Neural-network predictions for possibly hypothetical materials (not first-principles results).

## V on 4H-SiC(0001)
ML-r2SCAN with HSE06 band edges results
remark: this method failed a lab check
Schottky barrier Φ_n: 1.0 eV

## interface between Sc3CoC4 and H-terminated diamond (001)
ML-r2SCAN with HSE06 band edges results
remark: this method failed a lab check
Schottky barrier Φ_n: 4.6 eV

## interface between Ni3Sb and GaAs (001)
ML-r2SCAN with HSE06 band edges results
remark: this method failed a lab check
Schottky barrier Φ_n: 0.7 eV

## interface between Nb3Pt and 6H-SiC (0001)
ML-r2SCAN with HSE06 band edges results
remark: this method failed a lab check
Schottky barrier Φ_n: 0.7 eV

## interface between VPd2 and β-Ga2O3 (100)
ML-r2SCAN with HSE06 band edges results
remark: this method failed a lab check
Schottky barrier Φ_n: 0.5 eV

## interface between YRh and AlN (0001)
ML-r2SCAN with HSE06 band edges results
remark: this method failed a lab check
Schottky barrier Φ_n: 2.5 eV

## interface between MoPt2Si3 and InAs (001)
ML-r2SCAN with HSE06 band edges results
remark: this method failed a lab check
Schottky barrier Φ_n: -0.4 eV

## interface between Ta2Si and ZnO (0001)
ML-r2SCAN with HSE06 band edges results
remark: this method failed a lab check
Schottky barrier Φ_n: -0.8 eV

## interface between HfRh and H-terminated diamond (111)
ML-r2SCAN with HSE06 band edges results
remark: this method failed a lab check
Schottky barrier Φ_n: 4.4 eV

## ZrMo2 on GaP(001)
ML-r2SCAN with HSE06 band edges results
remark: this method failed a lab check
Schottky barrier Φ_n: 1.0 eV

## interface between PtZn and Si (001)
ML-r2SCAN with HSE06 band edges results
remark: this method failed a lab check
Schottky barrier Φ_n: 0.6 eV

## TiOs on 4H-SiC(000-1)
ML-r2SCAN with HSE06 band edges results
remark: this method failed a lab check
Schottky barrier Φ_n: 1.7 eV

## interface between Au3In and GaN (000-1)
ML-r2SCAN with HSE06 band edges results
remark: this method failed a lab check
Schottky barrier Φ_n: 2.0 eV

## interface between HfB2 and AlGaN2 (0001)
ML-r2SCAN with HSE06 band edges results
remark: this method failed a lab check
Schottky barrier Φ_n: 2.4 eV

## interface between Ir2Si and AlP (001)
ML-r2SCAN with HSE06 band edges results
remark: this method failed a lab check
Schottky barrier Φ_n: 0.8 eV

## ZrCr2 on O-terminated diamond(110)
ML-r2SCAN with HSE06 band edges results
remark: this method failed a lab check
Schottky barrier Φ_n: 3.2 eV